At the ML-r²SCAN+U and HSE06 level, Cd2CrWO6 (space group I4/mmm) shows a static εr of 38.6.

At the ML-r2SCAN level, Na4OBr2 (space group I4/mmm, No. 139) shows a static εr of 8.5.

According to ML-r²SCAN+U, with HSE06's ε∞, ZnLu2BaO5 (space group Pnma, No. 62) has a static εr of 18.0.

At the ML-r²SCANh level, SnAlAgTe4 (space group I-4, No. 82) shows a static εr of 11.3.

According to ML-r2SCAN, Al4MgSiN6 (space group Cm, No. 8) has a static εr of 8.3.

According to ML-r2SCAN, Cu2CoO4 (space group P3c1, No. 158) has a static εr of 20.0.

At the ML-r²SCAN+rVV10 level, Ti3SeS5 (space group Pnma) shows a static εr of 80.

According to ML-r2SCAN, Li11ZrSb5 (space group Cm) has a static εr of 16.8.

According to ML-r²SCANh, BaZn3SnN4 (space group Cm) has a static εr of 19.7.

At the ML-r2SCAN level, LiBeAlO3 (space group P-1) shows a static εr of 7.0.

According to ML-r2SCAN, ordered SiTe1.25Se0.75 (space group P21/c, No. 14) has a static εr of 6.7.

At the ML-r²SCANh level, indium titanate (In2TiO5) (space group Cmcm, No. 63) shows a static εr of 17.9.